amorphous Ta0.21B0.03C0.76 (ρ = 2.506 g/cm³); ML-r²SCAN+rVV10 (remark: a learned potential made the glass); Young's modulus (Y) 288 GPa
R-3m KHoS2(0001) on R-3 ZnGeO3(0001), fit 2; ML-r²SCAN+rVV10 with HSE06 band edges (remark: 4f levels left out); VBO (KHoS2 relative to ZnGeO3) 2.6 eV
SrHf4N6 [Cmcm, No. 63], neutral V(N) center, N-rich; ML-DFT-r2SCAN; defect formation enthalpy ΔHf 2.9 eV
tetragonal InGaSb2(100) [zincblende (110)]/hexagonal WSe2(0001) interface; ML-r²SCAN+rVV10 with HSE06 band edges; VBO (InGaSb2 relative to WSe2) 0.6 eV
LaInO3(1 1 1) surface [C2/c, No. 15], from the bulk band edges; ML-DFT-HSE06; valence band maximum below the vacuum level 6.6 eV
Bi21Sb2As2Ir4Au2 [R-3m]; ML-DFT-HSE06; estimated electronic band gap 0.0 eV
In0.125Ga0.875As0.1875Sb0.8125/In0.75Al0.25As0.5P0.5 heterostructure, (001) orientation, at the in-plane lattice constant of In0.0625Al0.9375Sb; ML-HSE06+SOC (remark: this method failed a lab check); CBO (In0.75Al0.25As0.5P0.5 relative to In0.125Ga0.875As0.1875Sb0.8125) 0.0 eV
α-CaF2(111)/orthorhombic GeS(001) interface; ML-r²SCAN+rVV10 with HSE06 band edges; VBO (CaF2 relative to GeS) -4.6 eV
bilayer AlSiBr; ML-r²SCAN+rVV10 (remark: this method failed a lab check); ideal work of separation 0.21 J m-2
In0.5Ga0.5As0.8125P0.1875/In0.5625Al0.375Ga0.0625As0.75P0.25 on InP(001); ML-HSE06+SOC (remark: this method failed a lab check); VBO (In0.5Ga0.5As0.8125P0.1875 relative to In0.5625Al0.375Ga0.0625As0.75P0.25) 0.2 eV
amorphous lanthanum silicon titanium oxynitride (Si/(La+Si+Ti) = 0.28, Ti/(La+Si+Ti) = 0.13, N/(N+O) = 0.34); ML-DFT-r2SCAN (remark: a learned potential made the glass); formation energy per atom (ΔEf) -2.7 eV/atom
pseudobrookite-type Ta3N5(011)/TiN(001) interface; ML-r²SCAN+rVV10 with HSE06 band edges; φBn 0.0 eV
TiSi2(010) (Cmcm)/tetragonal WO3(001) contact; ML-r²SCAN+rVV10 with HSE06 band edges (remark: this method failed a lab check); φBn -0.9 eV
Mn6CrGa6Ge3Pd2 [P4/mmm, No. 123]; ML-DFT-r2SCAN; modulus of rigidity 44 GPa
BeSc2S4 [Fd-3m, No. 227]; ML-r²SCAN+rVV10; formation energy from the elements -1.9 eV/atom
Zn3IrBe4 [P4/mmm, No. 123]; ML-DFT-r2SCAN; modulus of rigidity 71 GPa
α-Ga(111) grown on rhombohedral BaTiO3(11-20); ML-r²SCAN+rVV10 (remark: this method failed a lab check); work of separation W_sep 1.0 J m-2
Fd-3m SrPd2(110) on R3m GeTe(11-20); ML-r²SCAN+rVV10 with HSE06 band edges (remark: this method failed a lab check); φBn 0.6 eV
Cs2CdNb [Cmcm, No. 63]; ML-HSE06+D3; estimated electronic band gap 0.0 eV
Al0.3125In0.6875As/InP0.25As0.75 heterostructure, (001) orientation, at the in-plane lattice constant of GaSb; ML-HSE06+SOC (remark: this method failed a lab check); VBO (In0.6875Al0.3125As relative to InAs0.75P0.25) 0.0 eV
Sr5Ru2(3 1 1) surface [C2/c, No. 15]; ML-DFT-r2SCAN; WF 2.5 eV
SrPdZn2Ga [I4mm]; ML-DFT-r2SCAN; modulus of rigidity 20 GPa
LuZr2CuS2O12 [I4_1/amd, No. 141]; ML-DFT-r2SCAN; high-frequency dielectric constant 3.8
Nb3Ge2Pd5Rh10 [P312, No. 149]; ML-DFT-r2SCAN; B0 234 GPa
ReSbAs2H2N2(10-13) surface [P6_3mc, No. 186]; ML-r²SCAN+rVV10; surface energy σ 0.8 J m-2
CaMgFe16Ir6 [P3221]; ML-DFT-r2SCAN; modulus of rigidity 63 GPa
Ti-terminated 211 MAX-type Ti2AlN(0001)/Fe(110) interface; ML-r²SCAN+rVV10 (remark: this method failed a lab check); work of separation W_sep 5.2 J m-2
MgSiAsP [Cc], Pd on Mg's site; ML-r²SCAN with HSE06 band edges (remark: further charges may be stable); (+1/0) donor level above the valence band 0.3 eV
Tc on amorphous ZrO2, interfacial oxygen 2 nm⁻²; ML-DFT-r2SCAN (remark: a learned potential made the glass); work per unit area to separate the interface without relaxation 2.8 J m-2
Zn5Mg24SnO30 [C2/m, No. 12]; ML-r²SCAN+U; modulus of rigidity 110 GPa
MgBe3S4 [P-43m, No. 215], Be(i) center, in the growth that favours it most; ML-r²SCAN with HSE06 band edges (remark: further charges may be stable); formation energy for EF in the middle of the band gap 1.6 eV
CuUO4 [Pbcn, No. 60]; ML-r²SCAN+U and HSE06; static εr 15